Au3CoGe2S6 (P21) by ML-r2SCAN+rVV10 -> energy offset of the second conduction band from the first 0.17 eV